Surrogate-model predictions

Within ML-estimated r²SCAN+rVV10, cubic V3Sb(100) on cubic CoSi2(110) is found to have a work of separation of 3.64 J/m².

hexagonal La(0001) on chalcopyrite CaGeN2(001) was studied in ML-estimated r²SCAN+rVV10 (remark: this method failed a lab check: work of separation), where its work of separation equals 2.55 J/m².

a Ca(001)/Si2N2O(010) stack was studied in ML-estimated r²SCAN+rVV10 (remark: this method failed its lab check), where its work of separation equals 2.39 J/m².

fcc Al(111) on B2 HoRh(100) was studied in ML-estimated r²SCAN+rVV10, where its work of separation equals 4.04 J/m².

Pm-3m LaSn3(110) on I-42d AgGaTe2(101) was studied in ML-estimated r²SCAN+rVV10 (remark: this method failed a lab check: work of separation), where its work of separation equals 1.04 J/m².

P21/m MoTe2(001) on P42/mnm MoO2(100) was studied in ML-estimated r²SCAN+rVV10, where its work of separation equals 0.32 J/m².

tetragonal FePt(101) on hexagonal ScB2(0001) was studied in ML-estimated r²SCAN+rVV10, where its work of separation equals 4.5 J/m².

orthorhombic LaRh(010) on hexagonal Zr3Al3C5(0001) was studied in ML-estimated r²SCAN+rVV10, where its work of separation equals 2.1 J/m².

Within ML-estimated r²SCAN+rVV10, CrB-type NiB(110) on hexagonal Co(10-11) is found to have a work of separation of 3.95 J/m².

tetragonal TiAl3(112) on B2 VTc(110) was studied in ML-estimated r²SCAN+rVV10, where its work of separation equals 4.68 J/m².

monoclinic TaSe3(10-1) on L21 Co2FeAl(111) was studied in ML-estimated r²SCAN+rVV10, where its work of separation equals 1.87 J/m².

Within ML-estimated r²SCAN+rVV10, β-K2SO4(001) on rock-salt NaI(100) is found to have a work of separation of 0.24 J/m².

Within ML-estimated r²SCAN+rVV10, tetragonal TaMoN(001) on tetragonal PtS(001) (remark: this method failed a lab check: work of separation) is found to have a work of separation of 1.14 J/m².

Within ML-estimated r²SCAN+rVV10, A15 Nb3Au(110) on tetragonal KAlF4(001) (remark: this method failed a lab check: work of separation) is found to have a work of separation of 0.35 J/m².

Within ML-estimated r²SCAN+rVV10, cubic Ar(100) on orthorhombic BiInO3(110) is found to have a work of separation of 0.21 J/m².

cubic Mo3Ga(100) on cubic CaO(100) was studied in ML-estimated r²SCAN+rVV10 (remark: this method failed a lab check: work of separation), where its work of separation equals 1.67 J/m².

an Ag(001)/Sn-terminated CaSnO3(010) stack was studied in ML-estimated r²SCAN+rVV10 (remark: this method failed a lab check: a work of adhesion's change between two substrates), where its work of separation equals 1.22 J/m².

fcc Co(110) on cubic LaPb3(110) was studied in ML-estimated r²SCAN+rVV10, where its work of separation equals 2.57 J/m².

Within ML-estimated r²SCAN+rVV10, tetragonal CoPt(001) on cubic YPt3(100) is found to have a work of separation of 4.82 J/m².

tetragonal NbAs(001) on tetragonal CuAl2(110) was studied in ML-estimated r²SCAN+rVV10, where its work of separation equals 3.68 J/m².

antiperovskite Ti3InN(111) on fcc Cu(111) was studied in ML-estimated r²SCAN+rVV10, where its work of separation equals 3.43 J/m².

Within ML-estimated r²SCAN+rVV10, cubic YSb(100) on cubic TbHg(111) is found to have a work of separation of 1.52 J/m².

orthorhombic AuSn4(010) on rhombohedral Ba2PCl(10-14) was studied in ML-estimated r²SCAN+rVV10 (remark: this method failed a lab check: work of separation), where its work of separation equals 0.93 J/m².

Within ML-estimated r²SCAN+rVV10, tetragonal BaTe3(101) on rhombohedral SmSI(0001) is found to have a work of separation of 0.26 J/m².